| crystal | space group | case | functional | result |
|---|---|---|---|---|
| NbScO₄ | #13 | V_Sc migration, ion charge: 3, path: the easiest | ML-HSE06 on a learned potential's paths | migration barrier 2.3 eV |
| Rb₆P₂PdBr₁₄ | #107 | - | ML-r²SCAN+rVV10 | predicted band gap 1.1 eV |